Estimates for ideal, clean interfaces

crystal, functional, remark, W_sep [J/m^2]
tetragonal Ni₂B(110)/α-Ta(111), ML-predicted r²SCAN+rVV10, -, 5.11
ZrSi2-type HfGe₂(010)/D88 Ti₅Si₃(101̄0), ML-predicted r²SCAN+rVV10, -, 3.77
α-Al(100)/tetragonal AgGaS₂(101), ML-predicted r²SCAN+rVV10, this method failed a lab check: work of separation, 1.42
tetragonal CsN₃(110)/rhombohedral TlBiTe₂(0001), ML-predicted r²SCAN+rVV10, -, 0.19
L12 VIr₃(100)/SiC(111)B (F4̄3m), ML-predicted r²SCAN+rVV10, this method failed a lab check: work of separation, 4.89
fcc Co(111)/cubic GaP(111)B, ML-predicted r²SCAN+rVV10, this method failed a lab check: work of separation, 2.91
trigonal IrGe₄(101̄1)/NiAs-type RhTe(101̄0), ML-predicted r²SCAN+rVV10, -, 1.27
NiAl(110) on top of BaO-terminated cubic perovskite-structured BaSnO₃(001), ML-predicted r²SCAN+rVV10, this method failed a lab check: a work of adhesion's change between two substrates, 0.93
α-Ta(110)/cubic YPt₃(100), ML-predicted r²SCAN+rVV10, -, 5.51
AuCu3-type TmIn₃(111)/cubic CdF₂(111), ML-predicted r²SCAN+rVV10, this method failed a lab check: work of separation, 1.18
hexagonal Ru₂B₃(101̄2)/TiO₂(100) (P4₂/mnm), ML-predicted r²SCAN+rVV10, this method failed a lab check: work of separation, 1.72
cubic TbHg(111)/hexagonal BN(0001), ML-predicted r²SCAN+rVV10, this method failed a lab check: work of separation, 0.56